Approximate values from a learned model for known or invented materials.

Calculations on Cd2ZnSe3 (010) in Imm2 (from the bulk band edges) with ML-DFT-HSE06 yield an IP of 6.3 eV.
Calculations on Pb2GdAl3O8 (211) in Pn-3m (from the bulk band edges) with ML-DFT-r2SCAN yield an IP of 6.1 eV.
Calculations on Fr3Sr11In2P11 (001) in P1 (from the bulk band edges) with ML-DFT-HSE06 yield an IP of 2.4 eV.
Calculations on ZrGeF6 (010) in P2/c (from the bulk band edges) with ML-r2SCAN+rVV10 yield an IP of 7.5 eV.
Calculations on the (010) surface of Rb10Na6Li9Fe5O20 in Pc (from the bulk band edges) with ML-DFT-HSE06 yield an IP of 3.5 eV.
Calculations on SrZnF4 (210) in Pnma (from the bulk band edges) with ML-DFT-HSE06 yield an IP of 9.2 eV.
Calculations on PrClF2 (0001) in P-3m1 (from the bulk band edges) with ML-r2SCAN+rVV10 (remark: 4f levels left out) yield an IP of 8.7 eV.
With ML-r2SCAN+rVV10, we obtain for HgZn2SeS2 (110) in Cmc2_1 (from the bulk band edges) an IP of 6.0 eV.
With ML-DFT-HSE06, we obtain for Y2SiO5 (21-1) in C2/c (from the bulk band edges) an IP of 7.7 eV.
Calculations on the (100) surface of C20H18N4NiO6 in P-1 (from the bulk band edges) with ML-r2SCAN+rVV10 yield an IP of 5.1 eV.
Calculations on CsTcO4 (010) in Pbcn (from the bulk band edges) with ML-DFT-r2SCAN yield an IP of 7.8 eV.
Calculations on Sr2MnB6O12 (10-11) in R-3 (from the bulk band edges) with ML-DFT-HSE06 yield an IP of 6.6 eV.
Calculations on MgO (0001) in P6_3/m (from the bulk band edges) with ML-DFT-r2SCAN yield an IP of 6.0 eV.
With ML-DFT-HSE06, we obtain for FeVTaO6 (111) in Im-3m (from the bulk band edges) an IP of 7.4 eV.
Calculations on LaFe3O6 (310) in Pna2_1 (from the bulk band edges) with ML-DFT-HSE06 yield an IP of 6.7 eV.
With ML-DFT-r2SCAN, we obtain for Rb3CoH5 (211) in I4/mcm (from the bulk band edges) an IP of 3.2 eV.